Machine-learning estimates

a MoS2 monolayer channel with an a-GeSiO4 dielectric was studied in ML-r²SCAN with hybrid band edges (remark: a learned potential made the glass; this method failed a lab check), where its electron barrier equals 1.87 eV.
Within ML-r2SCAN meta-GGA, ScMg2Ag3 [P4/mmm] is found to have a formation energy of -0.22 eV per atom.
A (0 0 1) slab of Si5Bi8Au5Se2S2 [Immm] was studied in ML-r²SCAN+rVV10, where its work function equals 4.45 eV.
Within ML-HSE06+SOC, the Hg0.375Cd0.625Se0.5625Te0.4375/CdMgTe (Cd content 93.75%) heterojunction on MgTe(110) (remark: this method failed a lab check) is found to have a hole barrier from the first layer into the second of -0.06 eV.
Within ML-HSE06 hybrid DFT, Y6AuTe3S2 [C2/m] is found to have an estimated band gap of 0.00 eV.
Within ML-HSE06 hybrid DFT, K4MgCl6 [R-3c] is found to have an electronic permittivity of 2.41.
Within ML-r2SCAN meta-GGA, a dilute Sr solute in Sc [P63/mmc] is found to have a heat of solution from its element of 1.59 eV.
Within ML-r2SCAN meta-GGA, MgAl6SiAs8 [Pmn2_1] is found to have an electron effective mass of 0.42 electron masses.